{"compound": "ordered BeTe0.25Se0.75", "space_group": "R3m, rhombohedral", "system": "interstitial H (H_i)", "method": "ML-r²SCAN+rVV10, against HSE06's band edges", "energy separation between the deepest defect level and the nearest band edge [eV]": 0.5}
{"compound": "C17H22S2O2", "space_group": "P1, triclinic", "method": "ML-r²SCAN+rVV10 shifted to the HSE06 gap", "Abbe value": 26}
{"compound": "tetragonal AgAlS2(101)/tetragonal BaWO4(001) heterointerface", "method": "ML-r²SCAN+rVV10 with HSE06 band edges", "conduction band step from BaWO4 to AgAlS2 [eV]": -0.2}
{"compound": "LaY2SnC", "space_group": "P4/mmm, tetragonal", "method": "ML-r2SCAN", "predicted fundamental gap including spin–orbit effects [eV]": 0.0}
{"compound": "RbNiF3", "space_group": "Pm-3m, cubic", "method": "ML-r²SCAN+U", "phonon zero-point energy EZP [meV/atom]": 42}
{"compound": "Ti4Al3PdAu8", "space_group": "Fmmm, orthorhombic", "method": "ML-r2SCAN", "ε2^inter(0.75 eV)": 49}
{"compound": "Cu2Ag2Au3", "space_group": "C2/m, monoclinic", "method": "ML-r2SCAN", "speed of sound (transverse waves) [km/s]": 1.4}
{"compound": "Si16H16Cl2O2Sn", "space_group": "Cc, monoclinic", "method": "ML-r²SCAN+rVV10", "predicted direct band gap with SOC [eV]": 2.7}
{"compound": "MnAsS", "space_group": "Pmn21, orthorhombic", "method": "ML-r2SCAN", "magnetic moment per atom [μB/atom]": 0.52}
{"compound": "Ir6ZrAl", "space_group": "Amm2, orthorhombic", "method": "ML-r2SCAN", "unscreened Drude plasma energy [eV]": 3.8}
{"compound": "NbVCr2C4", "space_group": "R-3m", "method": "ML-r2SCAN", "ε2^inter(3 eV)": 18}
{"compound": "La8AuSi2", "space_group": "C2/m, monoclinic", "method": "ML-r2SCAN", "cohesive energy per atom [eV atom⁻¹]": 4.5}